Surrogate-model predictions

| Crystal | Functional | Remark | Work of separation [J/m²] |
|---|---|---|---|
| Mg(0001)/Ta3AlC2(0001) interface | ML-r2SCAN+rVV10 | - | 3.42 |
| TiB(001)/Ti2O3(0001) interface | ML-r2SCAN+rVV10 | - | 3.05 |
| TiH2(112)/TaC(100) interface | ML-r2SCAN+rVV10 | - | 2.19 |
| Pnma CaZrO3(010) on Fm-3m AgBr(100) | ML-r2SCAN+rVV10 | - | 1.01 |
| PrB6(111)/Ta5Ge3(101) interface | ML-r2SCAN+rVV10 | - | 2.98 |
| PtIn2(111)/RbDyO2(10-14) interface | ML-r2SCAN+rVV10 | this method failed a lab check: work of separation | 0.77 |
| I4/mmm TiAl3(112) on Pm-3m RuAl(110) | ML-r2SCAN+rVV10 | - | 4.48 |
| TaB2(10-11)/NbIr(101) interface | ML-r2SCAN+rVV10 | - | 3.79 |
| Im-3m Nb(111) on Pm-3m PrHg(111) | ML-r2SCAN+rVV10 | - | 2.62 |
| Pd2B(010)/Mo2C(111) interface | ML-r2SCAN+rVV10 | - | 3.57 |
| V(100)/PdHg(111) interface | ML-r2SCAN+rVV10 | - | 3.64 |
| V(110)/Ca2SiO4(100) interface | ML-r2SCAN+rVV10 | this method failed a lab check: work of separation | 1.13 |
| TiGe2(111)/HoS(100) interface | ML-r2SCAN+rVV10 | - | 1.22 |
| Y3Ge5(010)/PdSi(101) interface | ML-r2SCAN+rVV10 | - | 1.84 |
| Pnnm FeSe2(001) on P-3m1 CaMg2Sb2(10-11) | ML-r2SCAN+rVV10 | - | 0.73 |
| Nb3Sn(111)/NiBr2(0001) interface | ML-r2SCAN+rVV10 | this method failed a lab check: work of separation | 0.59 |